These calculated values have been blurred a little, so none is exact

crystal, space group, system, method, remark, result
beta-gallium oxide, -, Zr-vacancy pair (Zr_Ga–V_Ga), approximate hybrid DFT (HSE06), Zr_Ga–v_Ga(+2) can rearrange into a lower defect; the host may rearrange around Zr_Ga–v_Ga(+2); Zr_Ga–v_Ga can rearrange into a lower defect; v_Ga(+1) can rearrange into a lower defect; the host may rearrange around v_Ga(+1); v_Ga can rearrange into a lower defect, E_b (positive if bound) for Zr_Ga• + V_Ga• → (Zr_Ga–V_Ga)•• -0.33 eV
HfO2, Pca21, La on Hf's site next to Sc on Hf's site, approximate hybrid DFT (HSE06), the host may rearrange around La_Hf–Sc_Hf(+1); the host may rearrange around La_Hf(+1), E_b (positive if bound) for La_Hf• + Sc_Hf× → (La_Hf–Sc_Hf)• 1.39 eV
silicon, -, Zn-Fe pair (Zn_Si–Fe_i), approximate hybrid DFT (HSE06), -, E_b (positive if bound) for Zn_Si′ + Fe_i• → (Zn_Si–Fe_i)× 1.1 eV